Task: estimate the ML-r2SCAN with HSE06's shift result for amorphous silver-germanium-tellurium (40 at.% Ag, 9 at.% Ge and 51 at.% Te) (remark: a learned potential made the glass; this method failed a lab check).
Answer: estimated band gap energy by the Tauc method 0.62 eV

Q: What does ML-r2SCAN with HSE06's shift give for amorphous Nb24Ge2Bi2W1.2O70.7 (remark: a learned potential made the glass; this method failed a lab check)?
A: The estimated band gap energy by the Tauc method is 4.08 eV.

Q: What does ML-r2SCAN with HSE06's shift give for a-Te-Al-Nb-Ge-O (cation ratio Te:Al:Nb:Ge = 38:37:18:7) (remark: a learned potential made the glass; this method failed a lab check)?
A: The estimated band gap energy by the Tauc method is 3.99 eV.

Q: What does ML-r2SCAN with HSE06's shift give for amorphous Te24.1Bi8.2Nb2.1O65.6 (remark: a learned potential made the glass; this method failed a lab check)?
A: The estimated band gap energy by the Tauc method is 3.57 eV.

Q: What does ML-r2SCAN with HSE06's shift give for amorphous Ta23.3Al10O54.1N12.7 (remark: a learned potential made the glass; this method failed a lab check)?
A: The estimated band gap energy by the Tauc method is 3.86 eV.

Task: estimate the ML-r2SCAN with HSE06's shift result for amorphous germanium-antimony-tellurium-selenium (32 at.% Ge, 16 at.% Sb, 28 at.% Te and 24 at.% Se) (remark: a learned potential made the glass; this method failed a lab check).
Answer: estimated band gap energy by the Tauc method 0.63 eV

Q: What does ML-r2SCAN with HSE06's shift give for amorphous Si40B24Sr22Ti14 oxide (remark: a learned potential made the glass; this method failed a lab check)?
A: The estimated band gap energy by the Tauc method is 4.59 eV.

Q: What does ML-r2SCAN with HSE06's shift give for amorphous Te18.7Si12.7Ti2O66.7 (remark: a learned potential made the glass; this method failed a lab check)?
A: The estimated band gap energy by the Tauc method is 3.73 eV.

Task: estimate the ML-r2SCAN with HSE06's shift result for amorphous Zn21.5W10.9In5.3O62.3 (remark: a learned potential made the glass; this method failed a lab check).
Answer: estimated band gap energy by the Tauc method 3.78 eV

Task: estimate the ML-r2SCAN with HSE06's shift result for amorphous H47B27Al26 oxide (remark: a learned potential made the glass; this method failed a lab check).
Answer: estimated band gap energy by the Tauc method 6.78 eV

Task: estimate the ML-r2SCAN with HSE06's shift result for amorphous Ti17.9Ge9.7La6.9O65.5 (remark: a learned potential made the glass; this method failed a lab check).
Answer: estimated band gap energy by the Tauc method 4.35 eV

Q: What does ML-r2SCAN with HSE06's shift give for amorphous Si23.1Y9.2Zr7.6O30.1N30.1 (remark: a learned potential made the glass; this method failed a lab check)?
A: The estimated band gap energy by the Tauc method is 3.76 eV.

Task: estimate the ML-r2SCAN with HSE06's shift result for amorphous Zr20.7La10.2Si4.2O65 (remark: a learned potential made the glass; this method failed a lab check).
Answer: estimated band gap energy by the Tauc method 5.30 eV

Task: estimate the ML-r2SCAN with HSE06's shift result for amorphous germanium-silicon-selenium (28 at.% Ge, 15 at.% Si and 57 at.% Se) (remark: a learned potential made the glass; this method failed a lab check).
Answer: estimated band gap energy by the Tauc method 1.44 eV

Task: estimate the ML-r2SCAN with HSE06's shift result for amorphous Ge57Fe27Si16 oxynitride with 12% N (remark: a learned potential made the glass; this method failed a lab check).
Answer: estimated band gap energy by the Tauc method 4.10 eV

Q: What does ML-r2SCAN with HSE06's shift give for amorphous P52Y48 oxide (remark: a learned potential made the glass; this method failed a lab check)?
A: The estimated band gap energy by the Tauc method is 6.78 eV.